Estimated by a model fitted to DFT

When Pnma Cr3C2(001) on Fm-3m PbS(100) is calculated with surrogate r²SCAN+rVV10 (remark: this method failed a lab check: work of separation), the work of separation W_sep is 2.36 J/m2.
When Fm-3m Cu(100) on P4/mmm CuAu(001) is calculated with surrogate r²SCAN+rVV10, the work of separation W_sep is 3.45 J/m2.